zinc tetraphosphide in Cc | ML-r²SCAN | static εr 14.8
lanthanum heptatantalate in P1, temperature: 300 | ML-r²SCAN | isotope-pure κph at T = 300 K, averaged over directions (BTE, r2SCAN) 3.4 W/(m·K)